Predictions of a model fitted to DFT for real and hypothetical materials (not simulated directly):

[ML-DFT-r2SCAN] calcium tin oxide CaSnO3 [Pnma]: clamped-ion dielectric permittivity ε(∞) = 3.93
[ML-DFT-HSE06] W2U11Li8Na2O44 [P-1]: clamped-ion dielectric permittivity ε(∞) = 3.91
[ML-DFT-HSE06] Mg2CaSi4O12 [P1]: clamped-ion dielectric permittivity ε(∞) = 2.46
[ML-DFT-HSE06] BeB2O4 [I-4]: clamped-ion dielectric permittivity ε(∞) = 2.94
[ML-DFT-HSE06] C6H12NiO14P2 [P-1]: clamped-ion dielectric permittivity ε(∞) = 2.56
[ML-DFT-HSE06] aluminum tin sulfide Al4SnS8 [F-43m]: clamped-ion dielectric permittivity ε(∞) = 5.90
[ML-DFT-HSE06] cesium sulfide Cs2S2 [Immm]: clamped-ion dielectric permittivity ε(∞) = 2.90
[ML-HSEsol] Sr2ZnO2Cl2 [C2/m]: clamped-ion dielectric permittivity ε(∞) = 3.11
[ML-DFT-HSE06] sodium titanium oxide Na2Ti5O11 [C2/m]: clamped-ion dielectric permittivity ε(∞) = 4.22
[ML-r²SCAN and r²SCAN+rVV10] ordered Ba0.125Sr0.375Ca0.5Se [R-3m]: clamped-ion dielectric permittivity ε(∞) = 4.90
[ML-r²SCAN and r²SCAN+rVV10] calcium gallium selenide CaGa2Se4 [Cccm]: clamped-ion dielectric permittivity ε(∞) = 6.30
[ML-DFT-r2SCAN] Mg2SnS4 [Pbam]: ε_∞ (r2SCAN) = 6.03
[ML-DFT-r2SCAN] STe [Cmc21]: ε_∞ (r2SCAN) = 10.7
[ML-DFT-r2SCAN] lead cadmium iodide PbCd2I6 [R-3]: ε_∞ (r2SCAN) = 5.14
[ML-DFT-HSE06] Sn2Tl3Hf4Na3K6O18 [Cm]: clamped-ion dielectric permittivity ε(∞) = 3.75
[ML-DFT-HSE06] CsAcNb2O7 [P4/mmm]: clamped-ion dielectric permittivity ε(∞) = 3.99